compound & space group & functional & reflectivity at the bottom of the spectral dip [%] \\
\hline
hexagonal ordered CuIn0.5Ga0.5 & P63/mmc & ML-DFT (r2SCAN) & 67.7 \\
cubic Lu6Zr21C26 & Fm-3m & ML-DFT (r2SCAN) & 34.7 \\
Sr2Cu4AgLa3 & P-4m2 & ML-r²SCAN+rVV10 & 41.1 \\
tetragonal Pd5SiBi & P4/mmm & ML-DFT (r2SCAN) & 52.5 \\
trigonal ScAuSn2 & P-3m1 & ML-DFT (r2SCAN) & 57.1 \\
Mg15Sc2Al6Zn4Ga5 & P4mm & ML-DFT (r2SCAN) & 70.7 \\
trigonal ordered Ba0.5Sr0.5ZnSi & P-3m1 & ML-DFT (r2SCAN) & 32.3 \\
orthorhombic CaZn2Cu2AgIn3 & Amm2 & ML-DFT (r2SCAN) & 67.3 \\
rhombohedral Ca3AgSn12 & R3m & ML-DFT (r2SCAN) & 71.4 \\
cubic ZrTiNbOs & F-43m & ML-DFT (r2SCAN) & 50.4 \\
trigonal Ca2HgIrS4 & P-3m1 & ML-DFT (r2SCAN) & 19.2 \\
tetragonal PtAu2GaTe4 & I-42m & ML-r²SCAN+rVV10 & 30.8 \\
tetragonal Ca2YSn6Pd6 & I4/mmm & ML-DFT (r2SCAN) & 39.3 \\
orthorhombic Mn3Zn8Fe3 & Immm & ML-DFT (r2SCAN) & 49.5 \\
PrNiCo & Pnma & ML-DFT (r2SCAN) & 54.0 \\
orthorhombic TmPt2P & Immm & ML-DFT (r2SCAN) & 40.6 \\
Ca4Sc2Cd2MoS11 & R3m & ML-DFT (r2SCAN) & 18.0 \\
tetragonal CaCu2As2 & I4/mmm & ML-DFT (r2SCAN) & 37.7 \\
rhombohedral Ti4Ca3 & R-3 & ML-DFT (r2SCAN) & 49.9 \\
Ac6Te5S & C2/m & ML-r²SCAN+rVV10 & 11.8 \\
orthorhombic YIn8Pt & Imma & ML-DFT (r2SCAN) & 69.1 \\
tetragonal La2Ru4AgGe3 & P-4m2 & ML-DFT (r2SCAN) & 47.6 \\
tetragonal CaHfAg2 & P4/mmm & ML-DFT (r2SCAN) & 40.5 \\
tetragonal Sr4Ag2N & I4/mmm & ML-DFT (r2SCAN) & 26.6 \\
tetragonal ordered YPt2Ga0.5Al1.5 & P-4m2 & ML-DFT (r2SCAN) & 35.5 \\
orthorhombic ordered Y2HfZn0.6Cd0.4Ni2 & Pmmm & ML-DFT (r2SCAN) & 47.9 \\
rhombohedral Sb4S3 & R-3m & ML-r²SCAN+rVV10 & 46.0 \\
orthorhombic Zr2Pt2Si3 & Cmcm & ML-DFT (r2SCAN) & 46.8 \\
tetragonal ordered Sr0.75Ca0.25Ni2Sb2 & P4/nmm & ML-DFT (r2SCAN) & 30.9 \\
tetragonal HfZr2Sc8Zn3In & P4/mmm & ML-DFT (r2SCAN) & 45.3 \\
cubic EuHg & Pm-3m & ML-DFT (r2SCAN) & 48.7 \\
hexagonal LaMg7 & P-6m2 & ML-DFT (r2SCAN) & 66.3 \\